YCoRh2B in P4/mmm | ML-r²SCAN | predicted band gap: 0.00 eV
ZnCl2 in I41/acd, neutral Zn vacancy, Zn-rich | ML-r2SCAN+rVV10 | formation energy: 5.46 eV
Rb2BiGaO6 in P4mm | ML-HSE | predicted band gap: 1.75 eV
TiAl(101) on ZnTiO3(0001) (ilmenite type) | ML-r2SCAN+rVV10 (remark: this method failed a lab check) | work of separation: 1.76 J/m²
CdHg2Te3 in Cc, #9, interstitial C (C(i)) | an ML model of the study of a defect (r2SCAN+rVV10, against HSE06's band edges) (remark: further charges may be stable) | defect's formation energy in mid-gap, under the growth that favours it: 4.42 eV
ScPd6Ag8 in R-3 | ML-r²SCAN | plasma frequency: 4.53 eV
Ba4OsN4 in P-1, (-112) surface | ML-r²SCAN | work function: 2.04 eV
Ta3Tc/a-HfO2 | ML-r²SCAN (remark: a learned potential made the glass; this method failed a lab check) | effective work function: 3.78 eV
Zn2AuInTe4 in I-4 | ML-r²SCAN | shear modulus: 19.8 GPa
WAlO4 in C2/m, #12, F dopant on an O site (F(O)), growth conditions giving the lowest defect formation energy | ML-r2SCAN with HSE06 band edges (remark: further charges may be stable) | formation energy with Fermi level in mid gap: -0.05 eV
TaYSb2O7(011) in C2221, #20 | ML-r²SCAN | surface energy: 0.61 J/m²
amorphous (HfO2)0.88(ZnO)0.12 | ML-r2SCAN+rVV10 (remark: a learned potential made the glass) | density: 9.23 g/cm³
Si3N4 in Fd-3m, #227, Sn dopant on a Si site (Sn(Si)) | ML-HSE (remark: further charges may be stable) | transition level above valence band (0/-1): 4.78 eV
Au3Co5(021) in Cmmm, #65 | ML-GGA-PBEsol | work function: 4.86 eV
SnCu4Te4 in P63mc, #186, neutral Sn-site vacancy (V(Sn)), Sn-rich | ML-r2SCAN+rVV10 | formation energy: 1.21 eV
Fe2MnNa2K4O10 in P-3m1, #164, calculated at 300 K | ML-r2SCAN+U | isotopically pure lattice thermal conductivity: 2.29 W/(m K)